Surrogate-model predictions for known or invented materials (not first-principles results).

Compound; Symmetry; Functional; Work function [eV]
Zn₃Bi₄As₂ (021̄) surface; #2; ML-r2SCAN+rVV10; 4.21